MoPbO<sub>4</sub> (space group Pbcn) by ML-HSE06 => ε<sub>inf</sub> 4.64
a-W<sub>16.9</sub>Si<sub>5.5</sub>Hf<sub>5.3</sub>O<sub>72.3</sub> by ML-r2SCAN+rVV10 (remark: a learned potential made the glass) => mass density ρ<sub>m</sub> 5.28 g cm⁻³
PbTi<sub>0.5</sub>Zr<sub>0.5</sub>O<sub>3</sub>–KSb<sub>0.75</sub>Nb<sub>0.25</sub>O<sub>3</sub> heterointerface, strained to PbHfO<sub>3</sub> (001) by an ML model of a dielectric-dependent hybrid+SOC (remark: this method failed a lab check) => VBM of PbZr<sub>0.5</sub>Ti<sub>0.5</sub>O<sub>3</sub> relative to KNb<sub>0.25</sub>Sb<sub>0.75</sub>O<sub>3</sub> 1.07 eV
Hf<sub>3</sub>NbN<sub>2</sub> (space group Cmcm), neutral missing N atom (v<sub>N</sub>), N-rich limit by ML-r2SCAN => formation enthalpy 3.69 eV